Estimates, from a fitted model

For each compound: ML-estimated second-order elastic constant C12 [GPa]; ML-estimated bulk modulus [gigapascals]; ML-estimated polycrystalline Young's modulus [GPa]; ML-estimated linear expansion coefficient [10⁻⁶/K]; ML-estimated highest phonon frequency [cm⁻¹]
Dy4PtCd0.2Sb0.8 = 51, 69, 82, 11.9, 177
Cs3Ti2Br3O13 = 26.5, 29.8, 44.2, 29.4, 846
La0.9Y0.1H0.92I2 = 20.0, 26.7, 35.6, 22.1, 798
Sn7Mo3 = 76, 108, 133, 12.4, 238
SiN (Fm-3m) = 105, 204, 380, 7.9, 698
Rh5Ca = 124, 175, 217, 9.0, 277
HgSe0.96O0.04 = 48.2, 55, 38.0, 5.8, 206
La2Ba = 12.0, 17.0, 25.3, 12.6, 106
Hf0.83Y0.17O1.909 = 122, 185, 239, 7.5, 788
KY = 10.7, 11.4, 11.5, 29.4, 151
PtF2 = 107, 106, 64, 8.9, 466
YbSi = 31.3, 78, 114, 13.4, 333
Cu3Tl4Te3S2 = 24.5, 32.8, 31.9, 19.5, 270
Nb0.54Mo0.46 (Im-3m) = 145, 213, 209, 6.7, 261
FeSnTi2 = 83, 127, 144, 12.0, 286
Pt0.87Ru0.13 = 234, 275, 204, 9.0, 200
Nb0.82Mo0.18 = 139, 184, 117, 7.2, 230
TmNaF4 = 44.0, 75, 83, 17.8, 442
F2 = 3.57, 4.01, 8.9, 44.1, 1108
Al3Ca = 29.8, 59, 93, 17.6, 325
Ba0.61Sr0.39Pb3 = 27.8, 34.7, 45.6, 21.6, 129
ZrV3 = 102, 130, 76, 7.9, 277
RhAu4 (Fm-3m) = 165, 178, 104, 13.0, 171
cubic V0.9Cr0.1 (Im-3m, #229) = 124, 166, 123, 8.8, 298